Estimates from a network trained on simulations for known or invented materials (not calculations).

Task: estimate the ML-r2SCAN+rVV10 with HSE06 band edges result for monolayer HfSe2 on NiSi2(111) (remark: this method failed a lab check).
Answer: Schottky barrier Φ$_{n}$ 0.3 eV

Task: estimate the ML-r²SCAN result for the Nb$_{3}$Ga/zinc sulfide (001) metal-semiconductor junction.
Answer: interfacial energy per unit area (γ$_{int}$) 0.3 J/m^2